Surrogate-model predictions

With ML-estimated r²SCAN+rVV10, we obtain for a HfS₃(001)/Na₂S(110) junction a work of separation of 0.31 J/m².
Calculations on a Nb(111)/LaGa₂(101̄1) junction with ML-estimated r²SCAN+rVV10 yield a work of separation of 2.84 J/m².
With ML-estimated r²SCAN+rVV10, we obtain for Pnma TiB(101) on Pm-3m TmAu(110) a work of separation of 2.95 J/m².
Calculations on a CoAl(110)/TiO₂(100) (P4₂/mnm) junction with ML-estimated r²SCAN+rVV10 (remark: this method failed a lab check: work of separation) yield a work of separation of 1.32 J/m².
Calculations on P21/c LaTaO4(001) on F-43m GaAs(110) with ML-estimated r²SCAN+rVV10 yield a work of separation of 0.78 J/m².
Calculations on a LaSn₃(110)/Bi(011̄2) junction with ML-estimated r²SCAN+rVV10 yield a work of separation of 1.04 J/m².
Calculations on Fm-3m Ac(100) on Im-3m W(110) with ML-estimated r²SCAN+rVV10 yield a work of separation of 2.8 J/m².
With ML-estimated r²SCAN+rVV10, we obtain for an YSi(001)/Sc₅Ge₃(0001) junction a work of separation of 2.05 J/m².
Calculations on P21/c Co2Al9(001) on Pm-3m FeCo(110) with ML-estimated r²SCAN+rVV10 yield a work of separation of 3.89 J/m².
With ML-estimated r²SCAN+rVV10, we obtain for a Mg(0001)/GaTe(201̄) junction (remark: this method failed a lab check: work of separation) a work of separation of 0.28 J/m².
With ML-estimated r²SCAN+rVV10, we obtain for a VFeSb(110)/CuGaS₂(101) junction a work of separation of 1.8 J/m².
Calculations on a Cs(100)/LaPt₂(100) junction with ML-estimated r²SCAN+rVV10 yield a work of separation of 1.01 J/m².
With ML-estimated r²SCAN+rVV10, we obtain for a rhombohedral BaTiO₃(112̄0)/Bi₂O₂Se(103) junction a work of separation of 0.95 J/m².
Calculations on a cubic TaN(100)/Tb(101̄1) junction with ML-estimated r²SCAN+rVV10 yield a work of separation of 2.76 J/m².
With ML-estimated r²SCAN+rVV10, we obtain for a PdCoO₂(011̄2)/LiCl(100) junction (remark: this method failed a lab check: work of separation) a work of separation of 0.53 J/m².
With ML-estimated r²SCAN+rVV10, we obtain for P4/mcc NbTe4(110) on R-3m CuRhO2(10-14) (remark: this method failed a lab check: work of separation) a work of separation of 0.92 J/m².
Calculations on Pb(001) in contact with LaInO₃(001) with ML-estimated r²SCAN+rVV10 (remark: this method failed a lab check: a work of adhesion's change between two substrates) yield a work of separation of 0.6 J/m².
Calculations on a ZrW₂(110)/Pt₃Si(101̄) junction with ML-estimated r²SCAN+rVV10 yield a work of separation of 5.52 J/m².
With ML-estimated r²SCAN+rVV10, we obtain for a Pt(110)/MnTiO₃(011̄2) junction (remark: this method failed a lab check: work of separation) a work of separation of 1.71 J/m².
With ML-estimated r²SCAN+rVV10, we obtain for R-3m RbSmS2(0001) on R-3m TlErS2(0001) a work of separation of 0.77 J/m².
Calculations on Sn(100) in contact with GaN(112̄0) with ML-estimated r²SCAN+rVV10 (remark: this method failed its lab check) yield a work of separation of 1.08 J/m².
With ML-estimated r²SCAN+rVV10, we obtain for a Pb(111)/CaS(100) junction (remark: this method failed a lab check: work of separation) a work of separation of 0.44 J/m².
Calculations on a PdCoO₂(011̄2)/GaS(0001) junction with ML-estimated r²SCAN+rVV10 (remark: this method failed a lab check: work of separation) yield a work of separation of 0.53 J/m².
Calculations on Au(111) in contact with Si₂N₂O(010) with ML-estimated r²SCAN+rVV10 (remark: this method failed its lab check) yield a work of separation of 1.23 J/m².
With ML-estimated r²SCAN+rVV10, we obtain for a SrMg₂Sb₂(0001)/cubic CdS(110) junction a work of separation of 0.84 J/m².
With ML-estimated r²SCAN+rVV10, we obtain for Fe(110) in contact with Ta-ended TaB₂(0001) (remark: this method has passed no lab check, and failed one on pairs that react) a work of separation of 5.12 J/m².
Calculations on Pm-3m TbZn(110) on I4/mcm CuAl2(110) with ML-estimated r²SCAN+rVV10 yield a work of separation of 2.28 J/m².
With ML-estimated r²SCAN+rVV10, we obtain for an AlP(110)/SnO(001) junction a work of separation of 0.54 J/m².
With ML-estimated r²SCAN+rVV10, we obtain for AgMg(110) on Ti-ended Ti2SnC(0001) (211 MAX structure) (remark: this method has passed no lab check, and failed one on pairs that react) a work of separation of 2.95 J/m².
With ML-estimated r²SCAN+rVV10, we obtain for P-43m Cu3TaSe4(100) on I-42d SiO2(001) a work of separation of 0.71 J/m².
With ML-estimated r²SCAN+rVV10, we obtain for a Ba₃V₂O₈(0001)/FeP₂(001) junction a work of separation of 0.97 J/m².
With ML-estimated r²SCAN+rVV10, we obtain for a ZrSi(001)/Cu₂SiS₃(010) junction (remark: this method failed a lab check: work of separation) a work of separation of 1.88 J/m².